6H-SiC(000-1)/RhO2 interface by ML-r²SCAN with HSE06 band edges (remark: this method failed a lab check) -> electron barrier 1.98 eV
terbium yttrium nitride Tb4YN3 (space group P63/mmc, No. 194) by ML-DFT-r2SCAN -> plasma frequency 2.44 eV
potassium bismuth copper sulfide KBi2CuS4 (space group Cmc21, No. 36), Mg atom occupying a Cu lattice site by ML-DD-RSH-CAM (remark: further charges may be stable) -> transition level above valence band (+1/0) 1.79 eV
high-barium disilicate, Cr atom occupying a Si lattice site by ML-DFT-HSE06 (remark: further charges may be stable) -> transition level above valence band (0/-1) 4.28 eV
ZnGaFe2Rh2 intermetallic (space group I4/m, No. 87) by ML-DFT-r2SCAN -> energy of formation -0.32 eV per atom
Si(111)/Ti3Ir interface, with Cl segregated at the interface by ML-r²SCAN with HSE06 band edges (remark: this method failed a lab check) -> electron barrier 0.34 eV
CdS(000-1)/Hf2Pd interface by ML-r²SCAN with HSE06 band edges (remark: this method failed a lab check) -> electron barrier 0.24 eV
Fm-3m PtIn2(111) on C2/c LaNbO4(010) by ML-r²SCAN+rVV10 with HSE06 band edges (remark: this method failed a lab check) -> electron barrier 0.88 eV
Ni with Ru in solid solution (550 K) by ML-DFT-r2SCAN -> free energy of segregation to grain boundaries -0.23 eV
RaGa intermetallic (space group Cmcm, No. 63), (130) slab by ML-DFT-r2SCAN -> work function 2.33 eV
amorphous Hf70Lu14Ta10La6 oxide by ML-DFT-r2SCAN (remark: a learned potential made the glass) -> static dielectric constant 19.0
diarsenic triselenide (space group P21/m, No. 11), As_{i} diffusion, ion charge: 3, path: the easiest by ML-HSE06 on a learned potential's paths -> migration barrier 0.56 eV
Al0.4375In0.5625As/In0.5625Ga0.4375P0.5Sb0.5 heterojunction, coherently strained to (001)-oriented GaSb by ML-HSE06+SOC (remark: this method failed a lab check) -> hole barrier from the first layer into the second -0.34 eV
terbium aluminium borate (space group R32, No. 155), (10-11) slab by ML-r²SCAN+U (remark: 4f levels left out) -> ionization potential 7.22 eV
Cs4Ti2Sn3Pd2Au3 (space group Cmcm, No. 63), Ni atom occupying a Sn lattice site, under the most favorable growth conditions for the defect by ML-r²SCAN with HSE06 band edges (remark: further charges may be stable) -> formation energy with Fermi level in mid gap 1.76 eV
Rh2BeGe (space group Fm-3m) by ML-r²SCAN+rVV10 -> plasma frequency 4.80 eV
lithium manganese iridium oxide LiMnIrO6 (space group C2, No. 5) by ML-DFT-HSE06 -> estimated band gap 0.87 eV
SiSc5 (space group Cmmm, No. 65) by ML-DFT-r2SCAN -> plasma frequency 2.21 eV
rubidium thallium scandium bromide Rb2TlScBr6 (space group Fm-3m, No. 225) by ML-r²SCAN+rVV10 -> hole mass 0.81 m_e
Mg3Ru2O7 (space group I4/mmm), (001) surface by ML-RPBE -> adsorption energy of O by RPBE 2.42 eV
Si(001)/ErPt2 interface by ML-r²SCAN with HSE06 band edges (remark: this method failed a lab check; 4f levels left out) -> electron barrier 0.50 eV
Rh(100)–monolayer WSe2 interface by ML-r²SCAN+rVV10 -> unrelaxed work of separation 1.35 J/m²
In0.25Ga0.75As/MgS0.25Se0.75 on Cd0.0625Mg0.9375Se(110) by ML-HSE06+SOC (remark: this method failed a lab check) -> hole barrier from the first layer into the second 2.02 eV
In(101) on β-YF3-structured YF3(001) by ML-r²SCAN+rVV10 (remark: this method failed a lab check) -> work of separation 0.44 J/m²
amorphous Sb74Al26 oxide by ML-DFT-r2SCAN (remark: a learned potential made the glass) -> estimated gap with tail states 2.54 eV
GaSb0.5625As0.4375/Hg0.1875Zn0.5625Cd0.25S0.4375Se0.4375Te0.125 heterojunction, coherently strained to (001)-oriented GaAs by ML-HSE06+SOC (remark: this method failed a lab check) -> electron barrier from the first layer into the second -0.57 eV
Na2CoCl2F2 (space group P31m) by ML-r²SCAN+U and HSE06 -> static permittivity 6.12
scandium manganese silicide ScMn6Si6 (space group P6/mmm, No. 191) by ML-DFT-r2SCAN -> shear modulus 130 GPa
ZnTe/In0.5Ga0.5As0.6875Sb0.3125 heterojunction, coherently strained to (001)-oriented InAs by ML-HSE06+SOC (remark: this method failed a lab check) -> electron barrier from the first layer into the second -1.31 eV
TiNiCuSn intermetallic (space group F-43m, No. 216) by ML-DFT-r2SCAN -> bulk modulus 155 GPa
ScPt(110) deposited on Ge(100) by ML-r²SCAN+rVV10 with HSE06 band edges (remark: this method failed a lab check) -> electron barrier 0.57 eV
indium rhodium phosphide In5Rh4P4 (space group I4/m, No. 87), (001) slab by ML-DFT-r2SCAN -> work function 4.25 eV